# Machine-learning estimates for materials that may not exist

[ML-r2SCAN] Au3LaO6(0001) slab (P-3m1, No. 164): ionization energy = 6.14 eV